To the reader: each result here is what a machine-learned model estimates the named functional would give, not a calculation or measurement. Some random noise has been added.

In ML-estimated HSE06, the incremental binding energy (separate cluster and interstitial minus the combined complex, all neutral) associated with a single B interstitial bound to a complex of one vacancy and four Be on adjoining lattice sites in Si (Fd-3m) is 3.81 eV.
The short answer is that the ML-estimated HSE06 defect-pair binding energy (all species neutral, positive for attraction) for Na at an interstitial site adjacent to a single C interstitial in silicon is 1.2 eV.
[ML-estimated HSE06] The total cluster binding energy for a vacant site bordered by one Te and two Sb in substitutional positions in silicon (remark: all defects neutral) is about 6.1 eV.
If ML-estimated r2SCAN is used for a film of Sn(100) on rock salt-type NbC(001) with F at 0.42 monolayer coverage at the interface (remark: not checked against measurements), the resulting work of adhesion (energy per area to part the interface into relaxed surfaces, leaving the impurity where the energy is lower) is 0.3 J/m².
We report the ML-estimated r2SCAN dopant segregation energy (best interface site relative to the semiconductor interior, negative if the interface is preferred) for an interstitial O atom at the plane of contact between Pt3Pb and Si(001) (remark: an idealized interface) as about -0.4 eV.
The interface segregation energy for the In-on-Ge substitution at the interface between AuGa and Ge(110) (remark: an idealized interface), according to ML-estimated r2SCAN, is -0.7 eV.
With exchange and correlation described by ML-estimated r2SCAN, the separation energy per unit area (after relaxation, impurity kept on the side that minimizes the energy) for the Ru(0001)-on-PdCoO2(01-12) (delafossite structure) interface carrying 0.42 ML of Cl (remark: not checked against measurements) is about 0.3 J/m2.
If ML-estimated r2SCAN is used for Ir(111) on YTaO4(010) (M′-fergusonite structure) with H at 0.46 monolayer coverage between them (remark: not checked against measurements), the resulting relaxed separation work (lower of the values for leaving the impurity on the film or on the substrate) is about 0.3 J/m².
For a system consisting of the Fe_i defect where PtSn meets Si(110) (remark: an idealized interface), the ML-estimated r2SCAN segregation energy (final minus initial energy as the dopant leaves the semiconductor interior for the best interface site) is -1.81 eV.
At the ML-estimated r2SCAN level, the energy of segregation (dopant at the optimal interface site minus dopant in the semiconductor) for Sn at a site normally held by Si at the buried interface of BaGe-covered Si(111) (remark: an idealized interface) is -0.8 eV.
According to ML-estimated r2SCAN, the energy of segregation (dopant at the optimal interface site minus dopant in the semiconductor) for an interstitial vanadium atom at the interface of HfN on Si(110) (remark: an idealized interface) equals -2.3 eV.
Modelling the Bi(0001)/Pd2Si(10-11) (Fe2P structure) interface after the addition of S at a dose of 2.3e14 cm^-2 (remark: not checked against measurements) with ML-estimated r2SCAN, one finds that the impurity-modified work of separation is 0.4 J/m2.
Question: For B-type pentoxide-type Nb2O5(111) coated with Ta(110), with 1.2e15 atoms/cm² of C at the boundary (remark: this method failed a lab check: a work of adhesion's change between two substrates), what is the relaxed separation work (lower of the values for leaving the impurity on the film or on the substrate) in ML-estimated r2SCAN+rVV10? Answer: about 0.36 J/m2.
Modelling one Sn atom in place of a host Si atom paired with Cr at a site normally held by Ge at nearest-neighbour distance in SiGe, ordered as zinc blende (the real alloy is random) with ML-estimated HSE06, one finds that the pair stabilization energy (energy saved by combining two neutral defects into a neutral complex) is 0.3 eV.
In the case of RuAl(110) on baddeleyite-type ZrO2(111) with Si at 10.1 atoms per nm² between them (remark: this method failed a lab check: a work of adhesion's change between two substrates), the relaxed separation work (lower of the values for leaving the impurity on the film or on the substrate) from ML-estimated r2SCAN+rVV10 is 1.4 J/m².
Question: For a film of Pd(111) on A-type sesquioxide-type La2O3(0001) with H at 1/4 monolayer coverage at the interface (remark: not checked against measurements), what is the interfacial work of separation in ML-estimated r2SCAN? Answer: 0.8 J/m².
